# ML estimates for materials that may not exist

C12H16MnRh6O2S2 in P-1, triclinic was studied in ML-r2SCAN+SOC, where its bandgap (r2SCAN, SOC included) equals 0.72 eV.

Within ML-r2SCAN, Nb14 Rh1 Sc1 in Cmmm, orthorhombic is found to have a plasmonic quality factor −ε1/ε2 at 633 nm of 0.37.

Within ML-r2SCAN, Ba2ScGaS5 in Cmc21 is found to have a largest longitudinal piezoelectric voltage constant of 31 mV m/N.

Within ML-r2SCAN+rVV10, Ge1 N1 in C2/m, monoclinic (at T = 300 K) is found to have a wave-like tunneling share of κL in percent of 0.1.

Within ML-r2SCAN, LaMoN3 in Pna21 is found to have a calculated density of 7.03 g/cm^3.

Y4TiNi5 in P4/mmm was studied in ML-r2SCAN, where its elastic modulus c12 equals 71 GPa.

Within ML-r2SCAN, Ca1 Cu1 Se2 in P4/nmm, tetragonal is found to have a Fermi-level density of states of 0.255 per eV per atom.

Within ML-r2SCAN, Cs1 O8 Sb3 in Cmcm, orthorhombic (at T = 300 K) is found to have a 4ph percentage of the scattering rate of heat-carrying modes of 10.5.